Estimates, from a fitted model

Columns: ML-estimated fundamental gap [eV]; ML-estimated enthalpy of formation ΔH_f [eV/atom]
GaP0.9N0.1 is 1.9, -0.49
Al2GePbSe6 is 2.0, -0.71
Ca0.96Eu0.04I2 is 5.2, -1.9
KPrZnO3 is 4.0, -2.6
Li2In0.6Al1.4GeSe6 is 2.7, -0.9
Cr3LaSe12V6 is 0.38, -1.0
Nd3O4 is 4.2, -3.7
Ba2SrTe2.85Se0.15 [P-3m1] is 3.1, -2.0